Estimates for ideal, clean interfaces

[estimated r²SCAN+rVV10] Cmcm YSi(001) on Fm-3m SrSe(100) (remark: this method failed a lab check: work of separation): work of separation W_sep = 0.69 J/m^2
[estimated r²SCAN+rVV10] Fd-3m ZrMo2(100) on Fm-3m ZrB12(110): work of separation W_sep = 4.98 J/m^2
[estimated r²SCAN+rVV10] Pm-3m ThRh3(100) on Pm-3m BaSnO3(100) (remark: this method failed a lab check: work of separation): work of separation W_sep = 3.16 J/m^2
[estimated r²SCAN+rVV10] Cd(0001) [P63/mmc] grown on LuMg(100) [Pm-3m]: work of separation W_sep = 2.19 J/m^2